Machine-learning estimates, not calculations

| compound | space group | system | functional | remark | result |
|---|---|---|---|---|---|
| alpha-aluminum(III) oxide | - | C-Si pair (C(Al)–Si(O)) | surrogate HSE06 hybrid DFT | - | binding energy (energy released on pairing) for C(Al)′ + Si(O)′′ → (C(Al)-Si(O))′′′ 3.89 eV |
| HfZrO4 | Pc | Si on Zr's site next to Ta on Hf's site, an ordered alloy | estimated HSE06 hybrid DFT | shallow levels aren't counted | (-4/-5) charge transition level above the VBM 5.49 eV |
| monoclinic hafnium(IV) oxide | - | Sc-Na pair (Sc(Hf)–Na(i)) | estimated HSE06 hybrid DFT | - | binding energy (energy released on pairing) for Sc(Hf)′ + Na(i)^{•} → (Sc(Hf)-Na(i))^{×} 0.53 eV |
| monoclinic zirconium(IV) oxide | - | Ge-W pair (Ge(Zr)–W(Zr)) | estimated HSE06 hybrid DFT | - | binding energy (energy released on pairing) for Ge(Zr)′′ + W(Zr)^{×} → (Ge(Zr)-W(Zr))′′ 0.09 eV |
| 4H-carborundum | P6_3mc, #186 | Cr-N pair (Cr(i)–N(i)) | ML-estimated HSE06 hybrid DFT | - | binding energy (energy released on pairing) for Cr(i)^{×} + N(i)′ → (Cr(i)-N(i))′ 1.65 eV |
| monoclinic gallium sesquioxide | - | Ti-Be pair (Ti(Ga)–Be(i)) | surrogate HSE06 hybrid DFT | shallow levels aren't counted | (+3/+2) charge transition level above the VBM 2.74 eV |
| zinc-blende GaAs | F-43m | La on Ga's site next to P on Ga's site | ML-predicted HSE06 hybrid DFT | - | binding energy (energy released on pairing) for La(Ga)^{×} + P(Ga)^{••} → (La(Ga)-P(Ga))^{••} 0.27 eV |
| zinc-blende InP | F-43m | Hf on In's site next to O on P's site | estimated HSE06 hybrid DFT | shallow levels aren't counted | (+1/0) charge transition level below the CBM 0.38 eV |